A fitted model's guesses for possibly hypothetical materials (not simulated directly).

At the ML-r²SCAN+SOC level, SrTiF6 (P42/mcm) shows a spin splitting of the conduction band of 0.0 meV.

According to ML-r²SCAN+SOC, CsB3N3Se3 (C2/c) has a spin splitting of the conduction band of 0.0 meV.